These calculated values have been blurred a little, so none is exact.

For the substitutional impurity energy on the silicon site in the bulk region of Si$_{0.5}$Ge$_{0.5}$, referenced to the principal interface site for the Si$_{0.5}$Ge$_{0.5}$/Si(110) heterojunction with Cu incorporated interstitially at the interface (1.19×10¹⁴/cm²) (remark: the alloy is an ordered stand-in), the approximate r2SCAN meta-GGA value is 0.18 eV.
Note on O replacing As at the interface between Al$_{0.25}$Ga$_{0.75}$As and the GaAs(001) substrate (1.56×10¹⁴/cm²): substitutional impurity energy on the arsenic site in the bulk region of GaAs, referenced to the principal interface site with approximate HSE06 hybrid DFT is 0.50 eV.
The approximate HSE06 hybrid DFT data give the energy of the impurity replacing Ge in the third atomic layer of Si$_{0.25}$Ge$_{0.75}$ with respect to the main interface site for As_Ge or As_Si at the Ge/Si$_{0.25}$Ge$_{0.75}$(001) heterointerface (1.59×10¹⁴/cm²) (remark: the alloy is an ordered stand-in) as about 0.02 eV.
The entry for the Si$_{0.5}$Ge$_{0.5}$/Ge(001) heterojunction with an interfacial Ge or Si atom replaced by Zn (1.55×10¹⁴/cm²) (remark: the alloy is an ordered stand-in) records the approximate r2SCAN meta-GGA energy at the substitutional site in the sixth Ge atomic layer relative to the main interface site as about -0.08 eV.
The relative energy when substituting for Si in the first Si atomic layer (main interface site = 0) obtained with approximate HSE06 hybrid DFT for the Si$_{0.5}$Ge$_{0.5}$/Si(001) heterojunction with Se on an interfacial Ge or Si site (1.69×10¹⁴/cm²) (remark: the alloy is an ordered stand-in) is 0.04 eV.
According to approximate HSE06 hybrid DFT, the relative energy when substituting for Si in the bulk-like region of Si (main interface site = 0) for Bi in place of Ge or Si at the interface of Si0.75Ge0.25 on Si(001) (1.69×10¹⁴ per cm²) (remark: the alloy is an ordered stand-in) equals 0.00 eV.
Approximate r2SCAN meta-GGA ΔE (substituting for Si in Si atomic layer 2, relative to the main interface site) for As in place of Ge or Si at the interface of Si0.75Ge0.25 on Si(110) (1.19×10¹⁴ per cm²) (remark: the alloy is an ordered stand-in): 0.06 eV.
Going by approximate HSE06 hybrid DFT, the substitutional impurity energy on the germanium site in the bulk region of Si$_{0.5}$Ge$_{0.5}$, referenced to the principal interface site for the Si$_{0.5}$Ge$_{0.5}$/Si(110) heterojunction with P on an interfacial Ge or Si site (1.19×10¹⁴/cm²) (remark: the alloy is an ordered stand-in) should be 0.03 eV.
